These calculated values have been blurred a little, so none is exact

- diamond-cubic Ge [Fd-3m], Bi in place of one Ge atom paired with S in place of one Ge atom: approximate HSE06 binding energy associated with Bi_Ge(+1) + S_Ge(0) → Bi_Ge–S_Ge(+1) 1.6 eV
- 4H-SiC, Si-site vanadium paired with C-site B: approximate HSE06 (remark: at or just beyond a band edge in HSE06) transition level above valence band (+1/0) 0.11 eV
- ZrO2, H on interstitial sites, q = +1, tetragonal: approximate r2SCAN kinetic barrier to long-range diffusion (in all three dimensions) 0.16 eV
- wurtzite ZnO, +2 state of Mg(i): approximate HSE06 rate-limiting migration barrier (within the (0 0 1) plane) 1.84 eV
- wurtzite AlN, nearest-neighbor pair of a vacant Al site and substitutional B on the Al sublattice: approximate HSE06 (remark: B_Al–v_Al(+3) can rearrange into a lower defect; the host may rearrange around B_Al–v_Al(+3); B_Al–v_Al can rearrange into a lower defect; v_Al can rearrange into a lower defect) defect-pair binding energy for B_Al(+1) + v_Al(+1) + h⁺ → B_Al–v_Al(+3) 0.81 eV
- zircon-type HfSiO4, single Ti atom replacing Hf and one F atom in place of a host O atom side by side: approximate HSE06 ε(+1/0) − E_V 3.53 eV
- wurtzite GaN, N_i interstitial beside Mn in place of one Ga atom: approximate HSE06 E(+1/0) − E_VBM 1.31 eV
- β-Ga2O3, complex of substitutional Hf on the Ga site and N substituting for O at nearest-neighbour separation: approximate HSE06 binding energy (positive if they attract) (Hf_Ga(+1) + N_O(0) → Hf_Ga–N_O(+1)) -0.91 eV
- zinc-blende ZnSe, Se vacancy adjacent to a vacancy on the Se sublattice: approximate HSE06 energy lowering upon pairing, v_Se(0) + v_Se(0) → v_Se–v_Se(0) 0.31 eV
- c-Si, As on Si's site next to Zn on Si's site: approximate HSE06 ε(+1/0) − E_V 0.29 eV
- monoclinic HfO2 [P21/c], Mg on Hf's site next to N on O's site: approximate HSE06 0/-3 charge-state transition energy above the VBM 2.72 eV
- corundum (Al2O3), nearest-neighbor pair of an oxygen interstitial and a H_i interstitial: approximate HSE06 (remark: the host may rearrange around H_i–O_i(+3); the host may rearrange around O_i(+2)) binding energy (positive if they attract) (H_i(+1) + O_i(+2) → H_i–O_i(+3)) -0.22 eV
- HfZrO4 [Pc], nearest-neighbor pair of N at an O site and substitutional F on the O sublattice, an ordered alloy: approximate HSE06 complex binding energy for total charge +4 -0.72 eV
- alpha-quartz SiO2 [P3221], K atom at an interstitial site beside Mg at a Si site: approximate HSE06 (remark: the host may rearrange around Mg_Si–K_i(+1); Mg_Si–K_i(+1) may not be converged; the host may rearrange around Mg_Si(0)) fixed-charge binding energy for Mg_Si(0) + K_i(+1) → Mg_Si–K_i(+1) 2.01 eV
- 2H-WSe2 [P63/mmc], nearest-neighbor pair of P replacing a Se atom and an O_Se substitution: approximate HSE06 transition level above valence band (0/-1) 0.32 eV
- zircon, ZrSiO4, Ta interstitial in the +5 charge state: approximate r2SCAN hopping barrier for long-range diffusion (along [0 0 1]) 1.42 eV
- bixbyite In2O3, F_i^-1: approximate r2SCAN long-range migration barrier (in all three dimensions) 1.74 eV
- tetragonal SnO, nearest-neighbour configuration of substitutional In on the Sn site and substitutional In on the Sn site: approximate HSE06 binding energy associated with In_Sn(-1) + In_Sn(-1) + h⁺ → In_Sn–In_Sn(-1) 0.26 eV
- CaF2 [Fm-3m], O_int [-2], fluorite-type: approximate r2SCAN (remark: In r2SCAN a form with the displaced host atom further from the guest, or the host further rearranged, lies up to 0.1 eV below the lowest compact form) hopping barrier for long-range diffusion (in all three dimensions) 0.9 eV
- hexagonal La2O3, complex of Hf in place of one La atom and substitutional N on the O sublattice: approximate HSE06 (remark: Hf_La–N_O(+5) may not be converged; N_O(+4) may not be converged) energy gain upon Hf_La(+1) + N_O(+4) → Hf_La–N_O(+5) 0.35 eV
- Rh, vacancy-mediated In_Rh (V_Rh partner), fcc: approximate r2SCAN diffusion barrier (in all three dimensions) 1.69 eV
- crystalline InGaZnO4, with Ga and Zn ordered in rows, Zn-on-Ga substitution adjacent to a vacant In site: approximate HSE06 (remark: Zn_Ga–v_In(-4) can rearrange into a lower defect; Zn_Ga–v_In(-4) may not be converged; Zn_Ga–v_In can rearrange into a lower defect) energy of the -3/-4 transition above the valence band top 2.35 eV
- GaP [F-43m], Ta in interstitial configuration, q = +2, zinc-blende, unpaired electrons: 3: approximate r2SCAN (remark: If the spin changes on the way, to 1 unpaired electrons, the barrier in r2SCAN could be as low as 1.89 eV; If the spin changes on the way, to 1 unpaired electrons, the barrier in HSE06 could be as low as 2.06 eV) long-range migration barrier (in all three dimensions) 2.05 eV
- zinc-blende GaAs, complex of beryllium in place of one gallium atom and interstitial hydrogen: approximate HSE06 charge-neutral pair binding energy 2.32 eV
- bulk hexagonal BN, single Si atom replacing B and Mg at a site normally held by B on neighbouring sites: approximate HSE06 complex binding energy, Mg_B(+1) + Si_B(+1) → Mg_B–Si_B(+2) 0.15 eV
- β-Si3N4, C on N's site next to Mg on Si's site: approximate HSE06 (remark: C_N–Mg_Si can rearrange into a lower defect) (+2/+1) level measured from the valence band maximum 0.11 eV
- bcc Ta, substitutional Ag on the Ta sublattice diffusing with a Ta vacancy: approximate r2SCAN activation energy for migration (in all three dimensions) 1 eV
- In0.5Ga0.5As, with In and Ga in alternate (001) planes (the real alloy is mostly random), interstitially diffusing O [0]: approximate r2SCAN energy barrier for diffusion (excluding formation) (within the (0 0 1) plane) 2.04 eV